Machine-learning estimates (not first-principles results)

According to ML-r2SCAN meta-GGA, the (10-14) face of rhombohedral InSn5Se6 (space group R32) has a surface energy γ of 0.2 J/m^2.